ML estimates for possibly hypothetical materials (not simulated directly)

ML-r2SCAN+U+rVV10 run on Ca2CoPtO6 (P-1) finished: enthalpy of formation = -1.9 eV/atom